Compound	Symmetry	System	Functional	Remark	Result
Tl4MnBr6	R-3c	at 300 K	ML-r2SCAN+U+rVV10	-	heat-capacity-weighted relative anharmonic linewidth (% of phonon frequency) 7.60
Pt₆In₅B₂	P6̄2m	-	ML-r2SCAN	-	⟨ε2^inter⟩ (800–2500 nm) 32.3
Ba₂MgIn₂	C2/m	-	ML-r2SCAN	-	ε2 at 1 eV excluding the intraband (Drude) term 21.8
K₃Y₂ScS₆	C2/m	-	ML-r2SCAN+rVV10	-	D_calc 2.99 g/cm3
CdSiAsN	I-42d	-	ML-r2SCAN	-	upper limit of the phonon spectrum 835 1/cm
Ba₃Ta₂Se₈	P2	Cl-for-Se substitution, in the growth environment that most promotes this defect	ML-r2SCAN with HSE06 band edges	further charges may be stable	defect formation energy at the valence band maximum (q = +1) -0.38 eV
CeSmZn₈Cu₈Si₈	I4/mmm	-	ML-r2SCAN	-	DOS(EF) 0.225 per eV per atom
La₂Pd₄CuGa₃	C2/m	-	ML-r2SCAN	-	Young's modulus 57 GPa
YW2Si2Sn	P4/mmm	-	ML-r2SCAN	-	stiffness matrix element C13 92 GPa
CoIrB	P6̄2m	-	ML-r2SCAN	-	SOC-corrected cohesive energy 5.87 eV atom⁻¹
RbYZnTe₃	Cmcm	-	ML-r2SCAN and r2SCAN+rVV10	-	ionic dielectric constant 5.7
Sr2CdSi2O7	P-421m	at 300 K	ML-r2SCAN	-	wave-like tunneling share of κL in percent 25.5
Li₄GaSbO₆	C2	-	ML-r2SCAN	-	cohesive energy (E_coh) 4.49 eV atom⁻¹
LaRu₂SiP	I4mm	-	ML-r2SCAN	-	ρ0λ along the best axis 10.4 ×10⁻¹⁶ Ω m²
Ba₉As₄O₁₅	R3m	-	ML-r2SCAN+rVV10 shifted to the HSE06 gap	-	νd 25.6
Li₅As₆O₁₈	P1	-	ML-r2SCAN	-	stiffness matrix element C66 46.4 GPa
SrInAs	Pnma	-	ML-r2SCAN	-	cohesive energy (E_coh) 3.27 eV atom⁻¹
amorphous Cu53Si47 oxide	-	-	ML-r2SCAN with HSE06's shift	a learned potential made the glass; this method failed a lab check	n(633 nm) 1.717
BiNi2YO6	R3	-	ML-HSE06	-	D_calc 7.14 g/cm3
Ti₂Zn₂Te₃Ir₂Au₂	P31m	-	ML-r2SCAN	-	E_form (SOC) -0.44 eV atom⁻¹
P63mc AlN(10-10) on R-3m Ba3As2O8(0001)	-	-	ML-r2SCAN+rVV10 with HSE06 band edges	-	Ec(AlN) - Ec(Ba₃As₂O₈) 1.70 eV
Fe₇Ru₁₂	C2/m	-	ML-r2SCAN	-	incompressibility K 249 GPa
Tl2ZrBr6	P-3m1	-	ML-r2SCAN	-	ΔE to next CB 0.04 eV
LaCrGaBiO₆	Pnma	-	ML-r2SCAN	-	ionic dielectric constant 35.3